Estimated by a model fitted to DFT

Task: estimate the estimated HSE06 result for the K_i-Ta_Hf complex in o-HfO2 (Pca21).
Answer: binding energy (positive if they attract) (Ta_Hf(-4) + K_i(+1) → Ta_Hf–K_i(-3)) 1.5 eV

Q: What does estimated HSE06 give for zinc replacing silicon next to vanadium replacing silicon in 4H-SiC (remark: shallow levels aren't counted)?
A: The transition level above valence band (-2/-3) is 3.14 eV.